Throughout this document, values are a machine-learned model's estimates of what the named functional would produce, not calculations or measurements. Some random noise has been added.

In the case of the V_Sc–S_O center in cubic scandium(III) oxide, the binding energy (positive if they attract) (between neutral defects) from ML-hybrid DFT (HSE06) is about 3.6 eV.
The ML-hybrid DFT (HSE06) prediction for the complex binding energy (neutral defects, energy cost of separating the pair) of Ni on Ga's site next to Y on Ga's site in β-Ga2O3 (C2/m) is 0.2 eV.
With ML-hybrid DFT (HSE06), the E_bind (neutral defects, energy released on pairing) for a nearest-neighbor Ta_Cd–Cl_Te pair in CdTe is 0.06 eV.
For F at a site normally held by S and the Co adatom side by side in monolayer WS₂ (remark: all defects neutral), the pairwise binding energy expected from ML-hybrid DFT (HSE06) is 0.7 eV.
For a Sb–Ti defect pair (Sb_P–Tiᵢ) in zincblende indium phosphide, ML-hybrid DFT (HSE06) gives the binding energy (positive if they attract) (between neutral defects) as 0.2 eV.
With exchange and correlation described by ML-hybrid DFT (HSE06), the binding energy (positive if they attract) (between neutral defects) for Pt_i-Si_Te in zinc-blende cadmium(II) telluride is 2.11 eV.
Estimated pairing energy (positive = bound) for neutral pair from neutral constituents for P on O's site next to Te on O's site in anatase TiO2 (I41/amd) (ML-hybrid DFT (HSE06)): 1.30 eV.
The ML-hybrid DFT (HSE06) number for the association energy (energy released on pairing) for neutral pair from neutral constituents of a complex of a gold-for-indium substitution and a chromium-for-gallium substitution in CuAu-I ordered In$_{0.5}$Ga$_{0.5}$As (ordered alloy structure) is 0.4 eV.
The ML-hybrid DFT (HSE06) number for the binding energy (positive if they attract) (between neutral defects) of a vacancy of Hf next to Ge on Hf's site in HfZrO4 (Pc, an ordered alloy) is 0.24 eV.
The entry for P on Ca's site next to interstitial Co in CaF2 (Fm-3m) records the ML-hybrid DFT (HSE06) complex binding energy (energy cost of separating the pair) for neutral pair from neutral constituents as about 3.43 eV.
Entry for the vacancy-Pd pair (V(W)–Pd(W)) in tungstenite (S2W) (P6_3/mmc, hexagonal): ML-hybrid DFT (HSE06) E_bind (energy cost of separating the pair) for neutral pair from neutral constituents = 0.32 eV.
In the case of the Te_{Se}–Cuᵢ pair in 2H-WSe₂, the pairing energy for neutral pair from neutral constituents (energy cost of separating the pair) from ML-hybrid DFT (HSE06) is 0.2 eV.
At the ML-hybrid DFT (HSE06) level, the E_bind for neutral pair from neutral constituents (energy cost of separating the pair) for the (Mo(Sr) + As(Ti)) complex in antiferrodistortive STO is 0.6 eV.
